Surrogate-model predictions

{"compound": "bixbyite indium(III) oxide", "space_group": "Ia-3", "system": "complex of an O self-interstitial and S substituting for O", "method": "estimated HSE06 hybrid DFT", "remark": "shallow levels aren't counted", "E_c − ε(+2/0) [eV]": 0.54}
{"compound": "sapphire (aluminum oxide)", "system": "complex of Cu substituting for Al and Cl substituting for O", "method": "surrogate HSE06 hybrid DFT", "remark": "shallow levels aren't counted", "E_c − ε(0/-1) [eV]": 4.63}